Estimated by a model fitted to DFT

The $\mathrm{Na_{i}}$–$\mathrm{F_{O}}$ complex in zircon (ZrSiO$_4$) was studied in ML-predicted HSE06 hybrid DFT (remark: shallow levels aren't counted), where its (0/+2) transition level above the valence band equals 4.8 eV.
Within ML-estimated HSE06 hybrid DFT, Fe on Ga's site next to Hf on Ga's site in wurtzite GaN (space group P63mc) (remark: shallow levels aren't counted) is found to have a (0/+1) donor level above the valence band of 2.14 eV.
Within ML-predicted HSE06 hybrid DFT, Sn on Al's site next to Te on O's site in alpha-Al2O3 (space group R-3c) (remark: shallow levels aren't counted) is found to have a (-1/+1) transition level above the valence band of 5.69 eV.
Within ML-predicted HSE06 hybrid DFT, the $\mathrm{Co_{i}}$–$\mathrm{Sc_{Zr}}$ complex in m-zirconium dioxide (remark: shallow levels aren't counted) is found to have a (0/+1) donor level above the valence band of 2.95 eV.
Within estimated HSE06 hybrid DFT, the $\mathrm{P_{O}}$–$\mathrm{Lu_{Hf}}$ complex in baddeleyite-type hafnia (remark: shallow levels aren't counted) is found to have a (-2/0) transition level above the valence band of 2.82 eV.
Within ML-estimated HSE06 hybrid DFT, a complex of interstitial H and substitutional vanadium in carbon (space group Fd-3m) (remark: shallow levels aren't counted) is found to have a (-1/0) acceptor level above the valence band of 4.55 eV.
Within ML-predicted HSE06 hybrid DFT, the $\mathrm{F_{i}}$–$\mathrm{V_{Hf}}$ complex in ordered Hf$_{0.5}$Zr$_{0.5}$O$_2$ (space group Pc) (ordered alloy phase) (remark: shallow levels aren't counted) is found to have a (-3/-1) transition level above the valence band of 1.97 eV.
The $\mathrm{Ti_{Al}}$–$\mathrm{Fe_{Al}}$ complex in aluminum nitride was studied in ML-estimated HSE06 hybrid DFT (remark: shallow levels aren't counted), where its (0/+1) donor level above the valence band equals 2.6 eV.
Interstitial Co next to interstitial Co in cubic Y2O3 (space group Ia-3) was studied in surrogate HSE06 hybrid DFT (remark: shallow levels aren't counted), where its (-1/0) acceptor level above the valence band equals 5.09 eV.
The $\mathrm{V_{Si}}$–$\mathrm{Mg_{Si}}$ complex in quartz (silicon dioxide) (space group P3$_2$21) was studied in estimated HSE06 hybrid DFT (remark: shallow levels aren't counted), where its (0/+1) donor level above the valence band equals 1.05 eV.
Within surrogate HSE06 hybrid DFT, the $\mathrm{Fe_{i}}$–$\mathrm{Li_{Ga}}$ complex in beta-gallium(III) oxide (remark: shallow levels aren't counted) is found to have a (0/+1) donor level above the valence band of 1.12 eV.
The $\mathrm{O_{i}}$–$\mathrm{Sc_{Si}}$ complex in 4H-silicon carbide (space group P6$_3$mc) was studied in ML-estimated HSE06 hybrid DFT (remark: shallow levels aren't counted), where its (-3/-1) transition level above the valence band equals 2.93 eV.
Within ML-HSE06 hybrid DFT, the $\mathrm{Au_{Si}}$–$\mathrm{Au_{Si}}$ complex in silicon (remark: shallow levels aren't counted) is found to have a (-2/-1) double acceptor level above the valence band of 0.98 eV.
Within estimated HSE06 hybrid DFT, the $\mathrm{Si_{In}}$–$\mathrm{Nb_{In}}$ complex in indium(III) phosphide (remark: shallow levels aren't counted) is found to have a (+1/+2) double donor level above the valence band of 0.73 eV.
Within ML-HSE06 hybrid DFT, the $\mathrm{Zn_{Sn}}$–$\mathrm{S_{O}}$ complex in rutile stannic oxide (space group P4$_2$/mnm) (remark: shallow levels aren't counted) is found to have a (+4/+5) transition level above the valence band of 0.51 eV.
Within estimated HSE06 hybrid DFT, the $\mathrm{Si_{B}}$–$\mathrm{Cd_{B}}$ complex in h-boron nitride (space group P6$_3$/mmc) (remark: shallow levels aren't counted) is found to have a (-1/0) acceptor level above the valence band of 4.2 eV.